# Predictions of a model fitted to DFT for known or invented materials

At the ML-DFT-r2SCAN level, SrPd₄Sn₆ (space group No. 121) shows a crystallographic density Dx of 8.09 g/cm³. According to ML-r2SCAN + SOC, NaRbBe₂Cl₆ (space group No. 15) has a spin-splitting coefficient α for conduction electrons of 0.0000 eV Å. According to ML-r2SCAN+rVV10, AsS (space group No. 164) has an isochoric specific heat capacity (298 K) of 0.430 kJ/(kg K). At the ML-r2SCAN+U level, Mn₁₂Al₂Ga₆Si₉Pd₃O₄₈ (space group No. 2) shows a max. phonon frequency of 1060 1/cm.